Neural-network predictions (not simulated directly).

formula	symmetry	system	method	remark	result
Hf(CS3)2	Pa-3, #205	-	ML-r²SCAN	-	ion-clamped dielectric constant (r²SCAN) 5.20
AuAl2 on GaN(10-10)	-	-	ML-r²SCAN	-	interface energy 0.77 J/m2
amorphous Ge9S78Te13	-	-	ML-r²SCAN+rVV10	a learned potential made the glass	modulus of elasticity 12.1 GPa
glassy Ga21Se39S40	-	-	ML-r²SCAN+rVV10	a learned potential made the glass	dens. 3.59 g/cm³
ErFe(CF)6·4H2O	Cmcm, #63	-	ML-r²SCAN+rVV10	-	hole effective mass m_h* 5.3 mₑ
MgTiSn3O9	R-3, #148	neutral vacant oxygen site (Va(O)), O-rich	ML-r²SCAN	-	formation enthalpy 4.40 eV
crystalline Zn on amorphous Al2O3	-	-	ML-r²SCAN	a learned potential made the glass	work of adhesion W_ad for rigid separation 0.62 J/m2
ML phosphorene/Ta2Se interface	-	-	ML-r²SCAN+rVV10 with HSE06 band edges	this method failed a lab check	φ_Bn 0.31 eV
In2AsP(001) contacted by Pb	-	-	ML-r²SCAN	-	interface energy 0.51 J/m2
H18C20SN5O4	P21/c, #14	-	ML-r²SCAN+rVV10	-	formation energy per atom -0.12 eV/atom
Ga5As3Se3	Cm, #8	(22-1) surface plane	ML-r²SCAN+rVV10	-	surface energy σ 0.75 J/m2
AsSbSe3	R3m, #160	-	ML-HSE	-	estimated band gap 0.58 eV
monolayer PbI2 on 1T-TaSe2	-	-	ML-r²SCAN+rVV10 with HSE06 band edges	this method failed a lab check	φ_Bn 0.73 eV
amorphous Al0.4Sr0.34Si0.19La0.07O1.425	-	-	ML-HSE	a learned potential made the glass	estimated E_g including tail states 5.12 eV
TaSc2	I41/amd	Sc and Ta on each other's sites, charge: 0	ML-r²SCAN	-	site-exchange energy for two neighboring atoms 0.36 eV
AgZnGaS3	C2221, #20	-	ML-r²SCAN	-	ion-clamped dielectric constant (r²SCAN) 5.97